Machine-learning estimates, not calculations

According to ML-estimated r2SCAN+rVV10, cubic NaI(100) with a tetragonal Ni<sub>2</sub>B(101) overlayer (remark: this method failed a lab check: work of separation) has an interface separation energy of 0.7 J/m^2.
According to ML-estimated r2SCAN+rVV10, rhombohedral Zr<sub>3</sub>O(10-11) with a tetragonal W<sub>5</sub>Si<sub>3</sub>(101) overlayer has an interface separation energy of 3.77 J/m^2.
According to ML-estimated r2SCAN+rVV10, rhombohedral Ag<sub>3</sub>AsSe<sub>3</sub>(11-20) with an orthorhombic ZrGe(010) overlayer (remark: this method failed a lab check: work of separation) has an interface separation energy of 1.62 J/m^2.
According to ML-estimated r2SCAN+rVV10, Fm-3m TaC(100) on Fm-3m Xe(111) (remark: this method failed a lab check: work of separation) has an interface separation energy of 0.32 J/m^2.